Neural-network predictions for possibly hypothetical materials:

formula; symmetry; theory; result
α-lithium ditellurite; -; ML-r²SCAN, without spin-orbit coupling, averaged at 300 K; mean hole mass 2.46 mₑ
orthorhombic MnFr2S2; #72; ML-r²SCAN+rVV10; hole mass 6.7 m_e
monoclinic Pb4Ge3TiO12; #6; ML-r2SCAN; hole mass 1.19 m_e
Hf2O(AsO4)2; P31m; ML-r2SCAN; hole mass 4.7 m_e
AgCuAl2Te2Se2; C2; ML-HSE06 with spin-orbit coupling where it matters, averaged at 300 K, over all directions; mean hole mass in HSE06 0.70 mₑ
Nb3Cr4Mo2F24; Pmc21; ML-r²SCAN+U; hole mass 14.5 m_e
TlTbAs2Se6; P21; ML-r²SCAN+rVV10; hole mass 0.91 m_e
Cs5SnAs2P; Pnma; ML-r²SCAN+rVV10; hole mass 3.14 m_e
orthorhombic InMg3N3; #62; ML-r2SCAN; hole mass 1.56 m_e
orthorhombic NaK2RbBr4; #63; ML-r²SCAN+rVV10; hole mass 4.7 m_e
rhombohedral CdGe2I6; #148; ML-r²SCAN+rVV10, without spin-orbit coupling, averaged at 300 K, over all directions; mean hole mass 1.53 mₑ
monoclinic C12F16N2O4S; #5; ML-r²SCAN+rVV10; hole mass 13.9 m_e
triclinic BiLaSr4Sb2O12; #2; ML-r2SCAN; hole mass 1.57 m_e
monoclinic Pr2(HPO3)3·H2O; #15; ML-r2SCAN; hole mass 11.7 m_e
orthorhombic Tl2SeS2; #36; ML-r²SCAN+rVV10; hole mass 0.75 m_e
orthorhombic GaLiCl3; #62; ML-r2SCAN; hole mass 3.9 m_e
monoclinic Ag14Cu8Na23As14P; #15; ML-r2SCAN; hole mass 0.64 m_e
monoclinic Zr2Dy2O7; #12; ML-r2SCAN; hole mass 2.36 m_e
cubic potassium metaantimonate (KSbO3); #221; ML-r2SCAN; hole mass 2.24 m_e
monoclinic AlIn2YS6; #15; ML-r2SCAN; hole mass 1.42 m_e
orthorhombic C10H10LiF6N4PS; #18; ML-r²SCAN+rVV10; hole mass 8.8 m_e
TlAgCeBr6; P-31c; ML-r²SCAN+rVV10; hole mass 1.92 m_e
monoclinic CaBr2·2H2O; #12; ML-r²SCAN+rVV10, averaged at 300 K; mean hole mass 1.83 mₑ
monoclinic SnNa2Se2S; #12; ML-r2SCAN; hole mass 1.15 m_e
Pa(HF2)F4; I41; ML-r²SCAN+rVV10; hole mass 5.2 m_e
Cs4Bi2O5; P-1; ML-r2SCAN; hole mass 10.4 m_e
orthorhombic Sn2CaF11; #72; ML-r2SCAN; hole mass 10.4 m_e
monoclinic Sn2Cd3Rb2S8; #14; ML-r²SCAN+rVV10; hole mass 2.56 m_e
orthorhombic Ag2SnRb2Te4; #65; ML-r²SCAN+rVV10; hole mass 0.62 m_e
monoclinic Mn4Ce4LaSr7O24; #14; ML-r²SCAN+U; hole mass 2.61 m_e
SrAcH4I; C2/m; ML-r2SCAN; hole mass 0.84 m_e
monoclinic TiMnLa2S6; #14; ML-r2SCAN; hole mass 2.16 m_e